1L-MoS₂ supported on Cu(100)
functional: ML-r²SCAN+rVV10 with HSE06 band edges
remark: this method failed a lab check
n-type Schottky barrier: 0.57 eV